{"formula": "Ge16Te3Se4O9", "sg": "P42nm", "case": "at 300 K", "xc": "ML-r²SCAN+rVV10", "isotopically pure lattice thermal conductivity [W/(m K)]": 2.35}
{"formula": "barium calcium zirconium oxide BaCaZr2O6", "sg": "P2_1/c", "case": "T = 300 K", "xc": "ML-r²SCAN+U", "isotopically pure lattice thermal conductivity [W/(m K)]": 2.25}
{"formula": "Y2AsN", "sg": "Pnma", "case": "T = 300 K", "xc": "ML-DFT (r2SCAN)", "isotopically pure lattice thermal conductivity [W/(m K)]": 5.9}
{"formula": "strontium thulium oxide SrTm2O4", "sg": "Pnma", "case": "T = 300 K", "xc": "ML-DFT (r2SCAN)", "isotopically pure lattice thermal conductivity [W/(m K)]": 6.0}
{"formula": "ZnSiN2", "sg": "P-4m2", "case": "temperature: 300", "xc": "ML-DFT (r2SCAN)", "mean lattice thermal conductivity with one isotope of each element at 300 K by the Boltzmann equation in r2SCAN [W/(m K)]": 96}
{"formula": "thallium dysprosium telluride TlDyTe2", "sg": "R-3m", "case": "T = 300 K", "xc": "ML-r²SCAN+rVV10", "isotopically pure lattice thermal conductivity [W/(m K)]": 1.25}
{"formula": "TlVO(SO4)2", "sg": "P2_12_12_1", "xc": "ML-DFT (r2SCAN)", "mean lattice thermal conductivity with one isotope of each element at 300 K by the Boltzmann equation in r2SCAN [W/(m K)]": 0.84}
{"formula": "magnesium molybdenum oxide Mg2MoO5", "sg": "Cmcm", "xc": "ML-DFT (r2SCAN)", "mean lattice thermal conductivity with one isotope of each element at 300 K by the Boltzmann equation in r2SCAN [W/(m K)]": 3.15}
{"formula": "Ba8SrY6Mn2F40", "sg": "P1", "case": "at 300 K", "xc": "ML-r²SCAN+U", "isotopically pure lattice thermal conductivity [W/(m K)]": 1.01}
{"formula": "LiInSeS", "sg": "P2_1/m", "case": "T = 300 K", "xc": "ML-r²SCAN+rVV10", "isotopically pure lattice thermal conductivity [W/(m K)]": 4.6}
{"formula": "Cs8Al5GaNi2S15", "sg": "C2/c", "xc": "ML-DFT (r2SCAN)", "mean lattice thermal conductivity with one isotope of each element at 300 K by the Boltzmann equation in r2SCAN [W/(m K)]": 0.50}
{"formula": "Li9CuAg2Te2S4", "sg": "I4/mcm", "case": "temperature: 300", "xc": "ML-DFT (r2SCAN)", "mean lattice thermal conductivity with one isotope of each element at 300 K by the Boltzmann equation in r2SCAN [W/(m K)]": 0.98}
{"formula": "barium fluoride BaF2", "sg": "P4_2/mnm", "case": "T = 300 K", "xc": "ML-DFT (r2SCAN)", "isotopically pure lattice thermal conductivity [W/(m K)]": 3.7}
{"formula": "actinium tin selenide AcSnSe3", "sg": "P2_1/c", "xc": "ML-DFT (r2SCAN)", "mean lattice thermal conductivity with one isotope of each element at 300 K by the Boltzmann equation in r2SCAN [W/(m K)]": 0.56}
{"formula": "CsHo4SnIO12", "sg": "P312", "case": "T = 300 K", "xc": "ML-r²SCAN+rVV10", "isotopically pure lattice thermal conductivity [W/(m K)]": 4.2}
{"formula": "indium gallium tin telluride In2Ga2SnTe4", "sg": "C2", "xc": "ML-DFT (r2SCAN)", "mean lattice thermal conductivity with one isotope of each element at 300 K by the Boltzmann equation in r2SCAN [W/(m K)]": 3.2}